crystal; space group; functional; remark; maximum zone-center phonon frequency (no LO-TO splitting) [cm-1]
Pr7Bi16Au7O31; R-3c; ML-r²SCAN; without LO-TO splitting; 654
ordered Bi2W0.5Mo0.5O6; P21; ML-r²SCAN; without LO-TO splitting; 971
La2CoGaO6; R-3; ML-r²SCAN; without LO-TO splitting; 715
BaB4S7; Pmn21; ML-r²SCAN+rVV10; without LO-TO splitting; 778
SrSi(PO4)2; C2/m; ML-r²SCAN; without LO-TO splitting; 1227
CaPd3O4; Amm2; ML-r²SCAN; without LO-TO splitting; 609
Sc2GeRhAu2O7; P21/c; ML-r²SCAN+U; without LO-TO splitting; 724
ScAlZn4GeS9; P21; ML-r²SCAN; without LO-TO splitting; 452
Sr4Be2Al6O3(BO3)8; R32; ML-r²SCAN; without LO-TO splitting; 1411
ordered GaAs0.875P0.125; F-43m; ML-r²SCAN+rVV10; without LO-TO splitting; 330
lithium oxide (Li2O); Fm-3m; ML-r²SCAN0; without LO-TO splitting; 550
BaTiTeO6; P-31c; ML-r²SCAN; without LO-TO splitting; 710
MnFe3B5; Cmcm; ML-r²SCAN; without LO-TO splitting; 894
gallium oxybromide (GaOBr); Pmmn; ML-r²SCAN+U+rVV10; without LO-TO splitting; 667
K3As5O14; P31m; ML-r²SCAN; without LO-TO splitting; 947
Fe5Rh4Pd; P4/mmm; ML-r²SCAN; without LO-TO splitting; 274